ML-r²SCAN predicts that Sr₈Zn₇Co₂Tc (Ima2) has a Drude plasma frequency of 1.81 eV.
ML-r²SCAN predicts that BaSr₂Mg (R3) has a Drude plasma frequency of 1.63 eV.
ML-r²SCAN gives LaGaTh2 (R3m) a Drude plasma frequency of 3.58 eV.
ML-r²SCAN gives Pd₇P₃ (R3̄) a Drude plasma frequency of 2.92 eV.
ML-r²SCAN predicts that Al₆Ge (R3̄) has a Drude plasma frequency of 9.61 eV.
ML-r²SCAN predicts that Ca₃Ce₂In₁₀Ga₃Ag₂ (P3m1) has a Drude plasma frequency of 2.38 eV.
ML-r2SCAN+rVV10 predicts that Ba4MgRh2Cu (Cmmm) has a Drude plasma frequency of 2.55 eV.
ML-r2SCAN+rVV10 predicts that Th12Al9Cd2Sb10As9 (Amm2) has a Drude plasma frequency of 2.74 eV.
ML-r²SCAN predicts that Ce₃V₂Cr₂Cu₈Sn₆ (C2/m) has a Drude plasma frequency of 1.59 eV.
ML-r²SCAN gives Ca₈PdIn₂ (Immm) a Drude plasma frequency of 2.17 eV.
ML-r²SCAN predicts that Y₁₂Co₆Ge (Im3̄) has a Drude plasma frequency of 1.28 eV.
ML-r²SCAN predicts that Sr₂La₂FeSn₈IrPd₆ (Pm) has a Drude plasma frequency of 2.85 eV.
ML-r²SCAN predicts that La₂Ni₃AgAs₄ (P4̄m2) has a Drude plasma frequency of 3.22 eV.
ML-r²SCAN gives Y2Ir3Ge (R-3m) a Drude plasma frequency of 4.32 eV.
ML-r²SCAN gives Ta₃Nb₆Cr₃Sb₄N₈ (Cm) a Drude plasma frequency of 2.36 eV.
ML-r²SCAN predicts that Pt5ZnTe (P4/mmm) has a Drude plasma frequency of 2.74 eV.